Estimated by a model fitted to DFT

surrogate HSE06 run on diamond-cubic Ge (Fd-3m, No. 227), Zn(Ge)-Fe(i) pair finished: association energy (positive = bound) for Zn(Ge)^{2-} + Fe(i)^{1+} + h⁺ → (Zn(Ge)–Fe(i))^{0} = 1.03 eV